Machine-learning estimates, not calculations

monoclinic HfO2 (P2_1/c), rhenium replacing hafnium adjacent to aluminum replacing hafnium by ML-estimated HSE => pair binding energy (neutral defects, isolated defects minus complex) 3.22 eV
4H-SiC, lithium interstitial adjacent to sulfur replacing carbon by ML-HSE => pair binding energy (n-type limit, EF = Ec, isolated defects minus complex) 1.05 eV
theta-Al2O3, tungsten replacing aluminum adjacent to chlorine replacing oxygen by surrogate HSE => pair binding energy (Cl_O[+] + W_Al[3+] -> (Cl_O-W_Al)[4+], isolated defects minus complex) -1.31 eV
diamond cubic Si (Fd-3m), substitutional palladium dopant adjacent to a substitutional arsenic dopant by ML-predicted HSE => pair binding energy (neutral defects, isolated defects minus complex) 1.06 eV
α-GaN, titanium replacing gallium adjacent to cadmium replacing gallium by ML-HSE => pair binding energy (Cd_Ga[0] + Ti_Ga[+] -> (Cd_Ga-Ti_Ga)[+], isolated defects minus complex) 0.25 eV
α-quartz SiO2, hydrogen interstitial adjacent to phosphorus replacing silicon by ML-predicted HSE => pair binding energy (p-type limit, EF = Ev, isolated defects minus complex) -1.18 eV
monoclinic ZrO2 (P21/c), Ba on Zr's site next to F on O's site by ML-HSE => pair binding energy (Ba_Zr[0] + F_O[+] -> (Ba_Zr-F_O)[+], isolated defects minus complex) 0.61 eV